Learned estimates of DFT results for real and hypothetical materials.

PtSb (P6$_3$/mmc) was studied in ML-r2SCAN meta-GGA, where its width of hyperbolic range equals 0.000 eV.